These calculated values have been blurred a little, so none is exact

formula & symmetry & system & method & remark & binding energy of the +1 complex [eV] \\
\hline
h-BN & P63/mmc & B occupying one N site next to B substituting for N & approximate HSE06 & B_N(+1) may not be converged & 3.08 \\